Surrogate-model predictions for materials that may not exist (not calculations).

ML-r2SCAN predicts that ScZrCuZn (F-43m) has a net magnetization of 0.128 T.
ML-r2SCAN gives NaUMn5Ni6Ge7 (Pmmm) a net magnetization of 0.022 T.
ML-r2SCAN predicts that GdCu3F6 (C2/m) has a net magnetization of 0.439 T.
ML-r2SCAN predicts that GdMn3Sb4O13 (P4/mmm) has a net magnetization of 0.006 T.
ML-r2SCAN predicts that Ni3RhPd (P-1) has a net magnetization of 0.738 T.
ML-r2SCAN+U predicts that BiCoPtO6 (P-31c) has a net magnetization of 0.093 T.
ML-r2SCAN+U gives Cu2ZnTi2Nb2O12 (Pnnn) a net magnetization of 0.002 T.
ML-r2SCAN+U predicts that MnGeV4O14 (P-3) has a net magnetization of 0.109 T.
ML-r2SCAN predicts that ZrCu2Cd (Fm-3m) has a net magnetization of 0.022 T.
ML-r2SCAN+U predicts that Rb8AlFeRu2O12 (C2/c) has a net magnetization of 0.009 T.
ML-r2SCAN gives Er2Fe7Co14Si2B4 (P2/m) (remark: 4f moments left out) a net magnetization of 1.221 T.
ML-r2SCAN+U gives VAs4O12 (Pbcn) a net magnetization of 0.027 T.